Estimates from a network trained on simulations for known or invented materials (not calculations).

Within ML-HSE06 with spin–orbit coupling, the InP/Al0.25Ga0.75As0.3125Sb0.6875 heterojunction on a (001) GaSb substrate (remark: this method failed a lab check) is found to have a conduction band step from InP to Al0.25Ga0.75As0.3125Sb0.6875 of 0.34 eV.